{"formula": "β-Al0.5In0.25Ga1.25O3/β-AlIn0.25Ga0.75O3 on β-Al0.5Ga1.5O3(−201)", "xc": "an ML model of a dielectric-dependent hybrid + spin-orbit coupling", "remark": "this method failed a lab check", "hole barrier from the first layer into the second [eV]": 0.21}
{"formula": "orthorhombic ordered Mg0.5Zn0.5V2O5", "sg": "Amm2, no. 38", "xc": "ML-r²SCAN+U", "remark": "without LO-TO splitting", "highest zone-center phonon [cm-1]": 1022}
{"formula": "rhombohedral Ca2In2NiSe2O12", "sg": "R-3, no. 148", "xc": "ML-r²SCAN+U and HSE06", "electronic permittivity": 3.55}
{"formula": "tetragonal CoAl4Au", "sg": "I4/mcm, no. 140", "xc": "ML-DFT-PBEsol", "bulk modulus [GPa]": 117}
{"formula": "InP (110) grown on Cu2SiSe3 (010)", "xc": "ML-r²SCAN+rVV10", "remark": "this method failed a lab check", "work of separation [J/m²]": 1.07}
{"formula": "a-SnInZnOx (Sn:In:Zn = 43:37:20)", "xc": "ML-r²SCAN+rVV10", "remark": "a learned potential made the glass", "density [g/cm³]": 6.59}
{"formula": "bilayer PdS2", "xc": "ML-r²SCAN+rVV10", "remark": "this method failed a lab check", "work of separation [J/m²]": 0.400}
{"formula": "BaAgSeF", "sg": "P4/nmm", "case": "F vacancy, in the growth that favours it most", "xc": "ML-r²SCAN+rVV10 with HSE06 band edges", "remark": "further charges may be stable", "formation energy with Fermi level in mid gap [eV]": 1.26}